# Neural-network predictions for possibly hypothetical materials

Q: What does ML-r²SCAN give for B12C9Ca13Pd (space group P4/mmm)?
A: The B_0 is 83 GPa.

Task: estimate the ML-r²SCAN result for largely disordered AlHf on amorphous Al2O3 with 4.5 O/nm² between them (remark: a learned potential made the glass; this method failed a lab check).
Answer: effective gate work function φ_m,eff 3.48 eV

Q: What does ML-r2SCAN+rVV10 give for amorphous (HfO2)0.62(TiO2)0.22(ZrO2)0.1(SiO2)0.06 (remark: a learned potential made the glass)?
A: The ρ is 7.54 g/cm^3.

Q: What does ML-r2SCAN+D3 give for amorphous Si36Te33Se31 (remark: a learned potential made the glass)?
A: The predicted band gap E_g excluding band-tail states is 1.75 eV.

Task: estimate the ML-r²SCAN result for GaGeMgRh2 (space group P4/nmm).
Answer: E_form -0.58 eV/atom

Q: What does ML-r²SCAN give for P4Y3Zr (space group Cmmm)?
A: The E_form is -1.79 eV/atom.

Q: What does ML-HSE06 give for Al on the Hg site (Al(Hg)) in wurtzite-stannite Cu2HgSe4Si (remark: further charges may be stable)?
A: The (0/+) thermodynamic transition level above the valence band edge is 1.03 eV.

Task: estimate the ML-r²SCAN result for Hf3IrB (space group Cmcm).
Answer: Drude plasma frequency 3.07 eV

Q: What does ML-r²SCAN give for a neutral Se vacancy in Y14Ga8Pd8Se9 (space group Imm2) (Se-rich)?
A: The defect formation energy is 4.45 eV.

Q: What does ML-HSE06 give for SrSc3Si3 (space group Cmcm)?
A: The predicted bandgap energy is 0.00 eV.

Task: estimate the ML-r2SCAN+rVV10 result for amorphous (In2O3)0.57(P2O5)0.43 (remark: a learned potential made the glass).
Answer: formation energy -2.18 eV/atom

Task: estimate the ML-r²SCAN result for a Pd3Pt4Ti(116) slab (space group I4/mmm).
Answer: work function Φ 5.09 eV

Q: What does ML-r2SCAN with HSE06 band edges give for Li on Cd's site in CuCdGaS3 (space group Cm) (in the growth that favours it most) (remark: further charges may be stable)?
A: The formation energy with the Fermi level at midgap is -0.12 eV.

Task: estimate the ML-r2SCAN+rVV10 result for amorphous Al0.7La0.3O0.719N0.521 (remark: a learned potential made the glass).
Answer: Young's modulus E 126 GPa

Task: estimate the ML-r²SCAN result for AlBe7Cu (space group I41md).
Answer: Drude plasma frequency 5.38 eV

Task: estimate the ML-r2SCAN+rVV10 with HSE06 band edges result for the Nb2O5(100)/In2O3(100) heterojunction.
Answer: valence band offset of Nb2O5 with respect to In2O3 -0.34 eV

Q: What does ML-r²SCAN give for a Cu2Ge2Hf(10-12) slab (space group P-3m1)?
A: The work function Φ is 4.56 eV.

Task: estimate the ML-r2SCAN+rVV10 with HSE06 band edges result for monolayer WSe2 supported on ZrSiTe (remark: this method failed a lab check).
Answer: n-type SBH 1.43 eV

Q: What does ML-r2SCAN+rVV10 with HSE06 band edges give for Pd(111)/NaCl(110)?
A: The n-type SBH is 3.08 eV.

Q: What does ML-r2SCAN+rVV10 with HSE06 band edges give for 1T'-MoTe2(001) on Ga2Te5(121) (remark: this method failed a lab check)?
A: The n-type SBH is 0.76 eV.

Task: estimate the ML-r2SCAN and r2SCAN+rVV10 result for Cl2CuO2Pb2 (space group C2/m).
Answer: ε_s 22.5

Q: What does ML-r2SCAN+U give for Na3Sc2Al4F21 (space group C2/c)?
A: The shear modulus μ is 37.0 GPa.

Task: estimate the ML-r2SCAN+rVV10 with HSE06 band edges result for monolayer GaSe supported on Ag(110) (remark: this method failed a lab check).
Answer: n-type SBH 0.53 eV

Task: estimate the ML-r2SCAN+rVV10 with HSE06 band edges result for the InSb(110)/AuI(001) heterojunction.
Answer: valence band offset of InSb with respect to AuI 0.76 eV